Properties predicted by machine learning (not simulated directly).

Calculations on P21/c LaVO4(001) on C2/m HgCdO2(11-1) with ML-r2SCAN+rVV10 with HSE06 band edges yield a valence offset (film less substrate) of -1.54 eV. Calculations on LaTaO$_4$(100) (P2$_1$/c)/SrTiO$_3$(110) (Pm-3m) with ML-r2SCAN+rVV10 with HSE06 band edges yield a valence offset (film less substrate) of -0.26 eV. With ML-r2SCAN+rVV10 with HSE06 band edges, we obtain for Fm-3m SrCl2(110) on P42/mnm SnO2(110) a valence offset (film less substrate) of 0.14 eV. With ML-r2SCAN+rVV10 with HSE06 band edges, we obtain for Fm-3m Mg2Ge(111) on Fd-3m Si(111), fit 3 a valence offset (film less substrate) of 0.22 eV. With ML-r2SCAN+rVV10 with HSE06 band edges, we obtain for P42/mnm NiF2(100) on F-43m BP(110) a valence offset (film less substrate) of -3.14 eV. With ML-r2SCAN+rVV10 with HSE06 band edges, we obtain for Ge$_2$ON$_2$(100) (Cmc2$_1$)/Ba$_3$As$_2$O$_8$(0001) (R-3m) a valence offset (film less substrate) of -2.51 eV. Calculations on BaF$_2$(111) (Fm-3m)/Ag$_2$O$_3$(010) (Fdd2) with ML-r2SCAN+rVV10 with HSE06 band edges yield a valence offset (film less substrate) of -1.96 eV. Calculations on K$_2$MgH$_4$(001) (I4/mmm)/AlSb(110) (F-43m) with ML-r2SCAN+rVV10 with HSE06 band edges yield a valence offset (film less substrate) of -0.99 eV. Calculations on Fm-3m LiF(100) on P-3m1 CaMg2As2(0001) with ML-r2SCAN+rVV10 with HSE06 band edges yield a valence offset (film less substrate) of -6.73 eV. Calculations on Fe$_2$O$_3$(01-12) (R-3c)/LiCl(100) (Fm-3m) with ML-r2SCAN+rVV10 with HSE06 band edges yield a valence offset (film less substrate) of 0.95 eV. With ML-r2SCAN+rVV10 with HSE06 band edges, we obtain for ScN(100) (Fm-3m)/BaSnO$_3$(100) (Pm-3m) a valence offset (film less substrate) of 2.29 eV. Calculations on P42/mnm SnO2(100) on Pn-3m SiC2N4(110) with ML-r2SCAN+rVV10 with HSE06 band edges yield a valence offset (film less substrate) of -1.33 eV. With ML-r2SCAN+rVV10 with HSE06 band edges, we obtain for CdZnTe$_2$(100) (P-4m2) [zincblende (110)]/Ag$_2$BaGeS$_4$(100) (I-42m) a valence offset (film less substrate) of 0.04 eV. With ML-r2SCAN+rVV10 with HSE06 band edges, we obtain for ZnO(11-20) (P6$_3$mc)/HfSiO$_4$(101) (I4$_1$/amd) a valence offset (film less substrate) of 0.88 eV. Calculations on P42/nmc ZrO2(001) on Fm-3m CaF2(110) with ML-r2SCAN+rVV10 with HSE06 band edges yield a valence offset (film less substrate) of 1.97 eV. With ML-r2SCAN+rVV10 with HSE06 band edges, we obtain for LiF(100) (Fm-3m)/PbSe(110) (Fm-3m) a valence offset (film less substrate) of -5.06 eV. With ML-r2SCAN+rVV10 with HSE06 band edges, we obtain for P4mm BaTiO3(100) on P-3m1 Ba3MgNb2O9(01-11), fit 3 a valence offset (film less substrate) of 0.53 eV. With ML-r2SCAN+rVV10 with HSE06 band edges, we obtain for Zn$_2$V$_2$O$_7$(021) (C2/m)/PbSe(110) (Fm-3m) a valence offset (film less substrate) of -3.23 eV. Calculations on MgGeN$_2$(010) (Pna2$_1$)/Bi$_2$Te$_2$Se(0001) (R-3m) with ML-r2SCAN+rVV10 with HSE06 band edges yield a valence offset (film less substrate) of -0.97 eV. With ML-r2SCAN+rVV10 with HSE06 band edges, we obtain for GaAs(110) (F-43m)/GaF$_3$(10-14) (R-3c) a valence offset (film less substrate) of 5.91 eV. With ML-r2SCAN+rVV10 with HSE06 band edges, we obtain for Sc$_2$O$_2$S(0001) (P6$_3$/mmc)/CaHCl(001) (P4/nmm) a valence offset (film less substrate) of 1.26 eV. Calculations on Y$_2$Ge$_2$O$_7$(001) (P4$_3$2$_1$2)/InP(100) (F-43m) with ML-r2SCAN+rVV10 with HSE06 band edges yield a valence offset (film less substrate) of -3.42 eV. Calculations on Fd-3m ZnFe2O4(110) on P31c Ge3N4(10-10) with ML-r2SCAN+rVV10 with HSE06 band edges yield a valence offset (film less substrate) of -0.49 eV. Calculations on MgCl$_2$(0001) (P-3m1)/TiS$_2$(0001) (P-3m1) with ML-r2SCAN+rVV10 with HSE06 band edges yield a valence offset (film less substrate) of -2.82 eV. With ML-r2SCAN+rVV10 with HSE06 band edges, we obtain for RbSmSe$_2$(10-14) (R-3m)/La$_2$Si$_2$O$_7$(001) (P2$_1$/c), lattice match 2 (remark: 4f levels left out) a valence offset (film less substrate) of 2.62 eV. Calculations on AgCu$_2$PS$_4$(010) (Pmn2$_1$)/SnO$_2$(100) (P4$_2$/mnm) with ML-r2SCAN+rVV10 with HSE06 band edges yield a valence offset (film less substrate) of 2.63 eV. Calculations on Pca21 ZrO2(110) on F-43m BeSe(110) with ML-r2SCAN+rVV10 with HSE06 band edges yield a valence offset (film less substrate) of -3.11 eV. Calculations on Pnma Cs2S(100) on C2/c Y2MoO6(100) with ML-r2SCAN+rVV10 with HSE06 band edges yield a valence offset (film less substrate) of 1.66 eV. Calculations on P21 Te2O5(001) on R-3m Sb2Te3(0001) with ML-r2SCAN+rVV10 with HSE06 band edges yield a valence offset (film less substrate) of -3.18 eV. Calculations on P2/c ZnWO4(010) on Pm-3m LaAlO3(110) with ML-r2SCAN+rVV10 with HSE06 band edges yield a valence offset (film less substrate) of -0.80 eV. With ML-r2SCAN+rVV10 with HSE06 band edges, we obtain for P(010) (Cmce)/KLaSe$_2$(11-20) (R-3m), lattice match 2 a valence offset (film less substrate) of 0.86 eV. With ML-r2SCAN+rVV10 with HSE06 band edges, we obtain for Zr$_3$GeO$_8$(101) (I-42m)/BaB$_2$Se$_6$(001) (Cmce) a valence offset (film less substrate) of -1.66 eV.